Machine-learning estimates, not calculations

ML-predicted r²SCAN+rVV10 run on GeTe (110) (Fm-3m) on ZnIn2Te4 (001) (I-4) finished: work of separation = 0.42 J m-2
ML-predicted r²SCAN+rVV10 run on LuRh2 (110) (Fd-3m) on InGaSb2 (100) (P-4m2) [zincblende (110)] (remark: this method failed a lab check: work of separation) finished: work of separation = 2.65 J m-2
ML-predicted r²SCAN+rVV10 run on BaTiO3 (100) (P4mm) on BaMg2Bi2 (0001) (P-3m1) finished: work of separation = 1.33 J m-2
ML-predicted r²SCAN+rVV10 run on BN (111)B (F-43m) on AlSb (111)B (F-43m) finished: work of separation = 2.24 J m-2
ML-predicted r²SCAN+rVV10 run on Hf (0001) on a SiO2 (101) (α-cristobalite type) substrate (remark: this method failed a lab check: a work of adhesion's change between two substrates) finished: work of separation = 1.28 J m-2
ML-predicted r²SCAN+rVV10 run on CuZn (110) on a scheelite-type SrMoO4 (001) substrate (remark: this method failed a lab check: a work of adhesion's change between two substrates) finished: work of separation = 0.47 J m-2
ML-predicted r²SCAN+rVV10 run on Cu (111) (Fm-3m) on TmAu (100) (Pm-3m) finished: work of separation = 2.97 J m-2
ML-predicted r²SCAN+rVV10 run on P63/mmc Ta2GaC(0001) on P4/nmm InBi(102) finished: work of separation = 2.33 J m-2
ML-predicted r²SCAN+rVV10 run on Pnma MoGe2(001) on P63mc InN(11-20) (remark: this method failed a lab check: work of separation) finished: work of separation = 2.48 J m-2
ML-predicted r²SCAN+rVV10 run on Fm-3m Th(100) on P63mc MoN(10-10) finished: work of separation = 3.4 J m-2
ML-predicted r²SCAN+rVV10 run on IrO2 (110) (P42/mnm) on AgInO2 (01-12) (R-3m) (remark: this method failed a lab check: work of separation) finished: work of separation = 2.32 J m-2
ML-predicted r²SCAN+rVV10 run on TaGe2 (10-11) (P6222) on LaH2 (111) (Fm-3m) finished: work of separation = 2.21 J m-2
ML-predicted r²SCAN+rVV10 run on Al (110) (Fm-3m) on Bi2O2S (021) (Pnnm) (remark: this method failed a lab check: work of separation) finished: work of separation = 1.34 J m-2
ML-predicted r²SCAN+rVV10 run on HfN (100) (Fm-3m) on Na2HgO2 (110) (I4/mmm) (remark: this method failed a lab check: work of separation) finished: work of separation = 3.34 J m-2
ML-predicted r²SCAN+rVV10 run on Fm-3m Cu(110) on R-3m CuRhO2(10-14) (remark: this method failed a lab check: work of separation) finished: work of separation = 2.4 J m-2
ML-predicted r²SCAN+rVV10 run on ZrTe5 (010) (Cmcm) on LaCu2 (10-11) (P6/mmm) finished: work of separation = 1.46 J m-2
ML-predicted r²SCAN+rVV10 run on Ta2GaC (0001) (P63/mmc) on Y5Si3 (0001) (P63/mcm) finished: work of separation = 3.63 J m-2
ML-predicted r²SCAN+rVV10 run on Ru2Si (010) (Pnma) on AuZn (100) (Pm-3m) finished: work of separation = 3.21 J m-2
ML-predicted r²SCAN+rVV10 run on Li (110) (Im-3m) on CsCuO (010) (Cmcm) (remark: this method failed a lab check: work of separation) finished: work of separation = 0.63 J m-2
ML-predicted r²SCAN+rVV10 run on TmTl (100) (Pm-3m) on MoO2 (100) (P21/c) finished: work of separation = 3.65 J m-2
ML-predicted r²SCAN+rVV10 run on Co (0001) (P63/mmc) on Ac (111) (Fm-3m) finished: work of separation = 2.99 J m-2
ML-predicted r²SCAN+rVV10 run on Pm-3m HoRh(100) on P63/mcm Hf5Ge3(10-10) finished: work of separation = 4.54 J m-2
ML-predicted r²SCAN+rVV10 run on NiSi (001) (Pnma) on La2O2S (01-11) (P-3m1) (remark: this method failed a lab check: work of separation) finished: work of separation = 1.45 J m-2
ML-predicted r²SCAN+rVV10 run on Si (110) (Fd-3m) on Mg2Ge (110) (Fm-3m) finished: work of separation = 1.86 J m-2